Machine-learning estimates, not calculations

Compound	Space group	System	Functional	Remark	Result
w-AlN	-	arsenic at the nitrogen position complexed with titanium at the aluminum position	surrogate hybrid DFT (HSE06)	shallow levels aren't counted	(+/2+) thermodynamic transition level above the valence band edge 0.54 eV
3C-SiC	F-43m	B on C's site next to interstitial Cl	ML-estimated hybrid DFT (HSE06)	-	E_b (neutral defects, > 0 is attractive) 3.15 eV
corundum (Al2O3)	-	carbon at the aluminum position complexed with selenium at the oxygen position	ML-predicted hybrid DFT (HSE06)	shallow levels aren't counted	(4−/3−) thermodynamic transition level above the valence band edge 7.32 eV
diamond-cubic Ge	Fd-3m	interstitial Cl next to interstitial O	surrogate hybrid DFT (HSE06)	-	E_b (Cl(i)^+ + O(i)^0 → (Cl(i)–O(i))^+, > 0 is attractive) 0.62 eV
rhombohedral LaAlO3	R-3c	Be on Al's site next to interstitial H	surrogate hybrid DFT (HSE06)	shallow levels aren't counted	(+/2+) thermodynamic transition level above the valence band edge 0.4 eV
Ga2O3	C2/m	Sb(i) diffusion, β-phase, singly negative	ML-estimated DFT (r2SCAN)	-	migration barrier 0.55 eV
MgO	Fm-3m	Ca on Mg's site next to Cu on Mg's site	ML-hybrid DFT (HSE06)	-	E_b (Ca(Mg)^0 + Cu(Mg)^+ → (Ca(Mg)–Cu(Mg))^+, > 0 is attractive) 0.13 eV
zircon-type HfSiO4	-	boron at the hafnium position complexed with manganese at an interstitial site	ML-estimated hybrid DFT (HSE06)	shallow levels aren't counted	(3−/2−) thermodynamic transition level above the valence band edge 6.53 eV
SiGe	F-43m	Co(i) diffusion, ordered zinc-blende, singly positive	ML-DFT (r2SCAN)	-	migration barrier 0.65 eV
monoclinic HfO2	P21/c	Mg on Hf's site next to Na on Hf's site	ML-hybrid DFT (HSE06)	shallow levels aren't counted	(−/0) thermodynamic transition level above the valence band edge 0.86 eV
zinc-blende GaAs	F-43m	Si on As's site next to Y on Ga's site	estimated hybrid DFT (HSE06)	-	E_b (p-type limit, E_F = E_v, > 0 is attractive) 0.13 eV
α-quartz SiO2	P3221	Na on Si's site next to P on Si's site	ML-hybrid DFT (HSE06)	-	E_b (Na(Si)^2- + P(Si)^+ → (Na(Si)–P(Si))^-, > 0 is attractive) 2.65 eV
2H-WSe2	P63/mmc	N on Se's site next to Na on W's site	ML-estimated hybrid DFT (HSE06)	-	E_b (E_F = E_v + E_g/2, > 0 is attractive) 0.37 eV
WS2	P63/mmc	Re migration by the interstitial mechanism, bulk 2H, charge -1	estimated hybrid DFT (HSE06)	-	migration barrier 1.47 eV
GaP	F-43m	Pt(i) diffusion, zinc-blende, doubly positive	ML-estimated hybrid DFT (HSE06)	-	migration barrier 1.1 eV
NiSi2	Fm-3m	migration of the Mn(Si)–V(Si) pair, fluorite-type	ML-DFT (r2SCAN)	-	migration barrier 1.85 eV